Estimated by a model fitted to DFT

Formula & Symmetry & System & Theory & Remark & Result \\
\hline
ferroelectric orthorhombic HfO$_{2}$ & - & As incorporated on the Hf sublattice neighboring Ag incorporated on the Hf sublattice & surrogate HSE06 hybrid DFT & shallow levels aren't counted & transition level above valence band (+2/+1) 0.46 eV \\
alpha-Al$_{2}$O$_{3}$ & R$\bar{3}$c & Si incorporated on the Al sublattice neighboring In incorporated on the Al sublattice & ML-HSE06 hybrid DFT & shallow levels aren't counted & transition level above valence band (-1/-3) 7.62 eV \\
4H-SiC & - & Co interstitial neighboring Bi incorporated on the Si sublattice & ML-HSE06 hybrid DFT & shallow levels aren't counted & transition level above valence band (0/-1) 2.87 eV \\